crystal, method, remark, electron barrier [eV]
InAs(100) contacted by Ru(10-10), ML-r²SCAN+rVV10 with HSE06 band edges, this method failed a lab check, -0.04
SnS(100) contacted by VTc(110), ML-r²SCAN+rVV10 with HSE06 band edges, this method failed a lab check, 0.32
Fm-3m ZrC(100) on Pnma CaTiO3(001), ML-r²SCAN+rVV10 with HSE06 band edges, this method failed a lab check, 0.41
AlSb(110) contacted by PdSi(101), ML-r²SCAN+rVV10 with HSE06 band edges, this method failed a lab check, 1.01
KMnF3(100) contacted by WC(10-10), ML-r²SCAN+rVV10 with HSE06 band edges, this method failed a lab check, 3.67
Cu2CdSiS4(110) contacted by Cu(100), ML-r²SCAN+rVV10 with HSE06 band edges, this method failed a lab check, 1.10
Fm-3m Ir(111) on I4/mmm Ba2ZnN2(110), ML-r²SCAN+rVV10 with HSE06 band edges, this method failed a lab check, 0.10
LiAlSi(110) contacted by hexagonal C(0001), ML-r²SCAN+rVV10 with HSE06 band edges, this method failed a lab check, 0.38
CaSO4(010) contacted by CrO2(100), ML-r²SCAN+rVV10 with HSE06 band edges, this method failed a lab check, 5.58
Sr2Ge(001) contacted by TaSi2(0001), ML-r²SCAN+rVV10 with HSE06 band edges, this method failed a lab check, 0.40
ZnGa2O4(100) contacted by ZrSi(010), ML-r²SCAN+rVV10 with HSE06 band edges, this method failed a lab check, 0.52
K2Te(111) contacted by Sb2Te(0001), ML-r²SCAN+rVV10 with HSE06 band edges, this method failed a lab check, 2.24
AlGa3N4(010) [wurtzite (11-20)] contacted by Ni2Si(100), ML-r²SCAN+rVV10 with HSE06 band edges, this method failed a lab check, 1.60
SiC2N4(110) contacted by LaRh(111), ML-r²SCAN+rVV10 with HSE06 band edges, this method failed a lab check, 2.43
Hf2N2S(01-11) contacted by TaN(11-20) (P-62m), ML-r²SCAN+rVV10 with HSE06 band edges, this method failed a lab check, 1.14
Pmmn RuB2(100) on Fm-3m SnO2(111), ML-r²SCAN+rVV10 with HSE06 band edges, this method failed a lab check, -0.28